# Estimates from a network trained on simulations (not calculations)

We ran ML-r2SCAN+rVV10 on ML arsenene supported on 1T-TaSe₂ and found that its unrelaxed work of adhesion is 0.28 J/m2. When ML α-In₂Se₃ (octahedral In down) supported on Nb (110) is calculated with ML-r2SCAN+rVV10, the unrelaxed work of adhesion is 5.91 J/m2. We ran ML-r2SCAN+rVV10 on ML GaTe supported on TaC (100) and found that its unrelaxed work of adhesion is 0.56 J/m2. When ML WS₂ supported on ZrSiS is calculated with ML-r2SCAN+rVV10, the unrelaxed work of adhesion is 0.30 J/m2.